Neural-network predictions for real and hypothetical materials (not simulated directly).

ML-HSE06+SOC run on junction between InxGa1−xSb (x = 0.3125) and In0.0625Al0.1875Ga0.75Sb on a (001) In0.6875Ga0.3125Sb substrate (remark: this method failed a lab check) finished: ΔEv (In0.3125Ga0.6875Sb relative to In0.0625Al0.1875Ga0.75Sb) = 0.02 eV
ML-HSE06+SOC run on junction between GaAs1−xSbx (x = 0.3125) and AlxGa1−xP (x = 0.6875) on a (110) MgS substrate (remark: this method failed a lab check) finished: ΔEv (GaAs0.6875Sb0.3125 relative to Al0.6875Ga0.3125P) = 1.27 eV